Surrogate-model predictions

Within ML-estimated r2SCAN+rVV10, Pd2Si(0001) on a Cu3Sn(100) substrate is found to have a work of separation of 2.54 J/m². P6/mmm VB2(10-12) on Fm-3m PbS(100) was studied in ML-estimated r2SCAN+rVV10 (remark: this method failed a lab check: work of separation), where its work of separation equals 2.43 J/m². VTc(111) on a ZrS(001) substrate was studied in ML-estimated r2SCAN+rVV10, where its work of separation equals 2.78 J/m². P41212 Ti5Si4(001) on F-43m AgI(100) was studied in ML-estimated r2SCAN+rVV10 (remark: this method failed a lab check: work of separation), where its work of separation equals 1.63 J/m². Within ML-estimated r2SCAN+rVV10, Cmcm TiSi2(010) on Fm-3m HoTe(100) is found to have a work of separation of 1.79 J/m². cubic La(111) on a Nb3Au(111) substrate was studied in ML-estimated r2SCAN+rVV10, where its work of separation equals 2.97 J/m². Within ML-estimated r2SCAN+rVV10, ZrSiO4(100) on an YPO4(100) substrate is found to have a work of separation of 2.12 J/m². Within ML-estimated r2SCAN+rVV10, TiB(101) on a TaC(100) substrate is found to have a work of separation of 3.44 J/m². Within ML-estimated r2SCAN+rVV10, monoclinic Ga2O3(100) on a RuP2(101) substrate is found to have a work of separation of 0.81 J/m². Within ML-estimated r2SCAN+rVV10, Cu3Au(100) on a Sb(01-15) substrate is found to have a work of separation of 1.7 J/m². Within ML-estimated r2SCAN+rVV10, Ni3Sn4(001) on a Ba2ZrO4(001) substrate (remark: this method failed a lab check: work of separation) is found to have a work of separation of 0.81 J/m². Within ML-estimated r2SCAN+rVV10, ZrH2(112) on a RuGa2(111) substrate (remark: this method failed a lab check: work of separation) is found to have a work of separation of 2.28 J/m².